Approximate values: calculated results with some random noise added.

Within approximate DFT-r2SCAN, the segregation energy from bulk Ge for the H interstitial at the interface between GaAs and the Ge(001) substrate (0.78 x 10^14 cm^-2) (remark: another sort of site lies lower) comes to -0.22 eV.
Turning to TaO2(100) (P42/mnm) with a Cr(100) (Im-3m) overlayer, the approximate r²SCAN+rVV10 work of separation W_sep amounts to about 2.25 J m-2.
When Ir-vacancy-assisted migration of Ir-site Ti in iridium (Ir) is treated with approximate DFT-r2SCAN, the E_bind of the vacancy-impurity complex (attractive if > 0) is about -0.26 eV.
With the approximate r²SCAN+rVV10 with HSE06 band edges functional, the Ev(film) - Ev(substrate) for Rb2PtS2(011) (Immm) on top of ZrO2(111) (Fm-3m) works out to 2.6 eV.
Next is a Ca(OH)2/WTeSe van der Waals heterostructure, where approximate r²SCAN+rVV10 with HSE06 band edges puts the Ec(top layer) - Ec(bottom layer) at 2.75 eV.
We report the approximate DFT-r2SCAN unrelaxed work of separation for the interface between Cd3Zr and amorphous SiO2 (remark: a learned potential made the glass) as 0.22 J m-2.
The short answer is that the approximate DFT-r2SCAN binding energy Eb (energy cost of separating the pair) for N_O^{×} + V_O^{×} -> (N_O–V_O)^{×} for a N–vacancy defect pair (N_O–V_O) in sinoite (disilicon dinitride oxide) is about 0.11 eV.
Property: ΔEm for migration in the (0 0 1) plane; system: interstitial Fe (Fe_i) diffusion in molybdenum disulphide (MoS2) (#194, bulk 2H, 1+ charge state, unpaired electrons: 3); approximate DFT-r2SCAN value: about 0.34 eV.
In approximate DFT-r2SCAN, the GB segregation free energy associated with Al dissolved in Ni at 650 K is about -0.1 eV.
